Estimates for ideal, clean interfaces

1. cubic Ir(110)/cubic DyH2(111): estimated r2SCAN+rVV10 ideal work of separation 3.8 J m⁻²
2. cubic Ir(100)/monoclinic Sr2Ru3O10(10-1): estimated r2SCAN+rVV10 ideal work of separation 3.5 J m⁻²
3. TiSi2(010) [Cmcm]/tetragonal CoPt(001): estimated r2SCAN+rVV10 ideal work of separation 5 J m⁻²
4. PbO(001) (litharge type)–CuZn(110) interface: estimated r2SCAN+rVV10 (remark: this method failed a lab check: a work of adhesion's change between two substrates) ideal work of separation 0.5 J m⁻²
5. trigonal IrGe4(0001)/hexagonal BaAg5(11-21): estimated r2SCAN+rVV10 ideal work of separation 1.8 J m⁻²
6. cubic Ge(100)/rhombohedral RbNdS2(10-11): estimated r2SCAN+rVV10 ideal work of separation 0.7 J m⁻²
7. Pca21 HfO2(110) on F-43m CdSe(110): estimated r2SCAN+rVV10 ideal work of separation 0.8 J m⁻²
8. tetragonal Ta5Si3(101)/tetragonal Sn(100): estimated r2SCAN+rVV10 ideal work of separation 2.6 J m⁻²
9. P4/mmm TiAl(101) on P6/mmm ThNi2(0001): estimated r2SCAN+rVV10 ideal work of separation 4.1 J m⁻²
10. tetragonal YSi2(001)/cubic ZrRu(100): estimated r2SCAN+rVV10 ideal work of separation 4.6 J m⁻²
11. hexagonal VB2(10-12)/tetragonal Ba2SnO4(001): estimated r2SCAN+rVV10 (remark: this method failed a lab check: work of separation) ideal work of separation 1.4 J m⁻²
12. monoclinic TiO(20-1)/tetragonal Sn(100): estimated r2SCAN+rVV10 ideal work of separation 1.6 J m⁻²
13. body-centered tetragonal In(001)/trigonal PtSe2(0001): estimated r2SCAN+rVV10 ideal work of separation 0.6 J m⁻²
14. Aem2 Bi2TeO5(100) on R-3m KLaTe2(11-20): estimated r2SCAN+rVV10 ideal work of separation 0.6 J m⁻²
15. Fm-3m ZrB12(100) on F-43m BN(110): estimated r2SCAN+rVV10 (remark: this method failed a lab check: work of separation) ideal work of separation 1.8 J m⁻²
16. Im-3m W(110) on I4/mmm MoSi2(101): estimated r2SCAN+rVV10 ideal work of separation 4.6 J m⁻²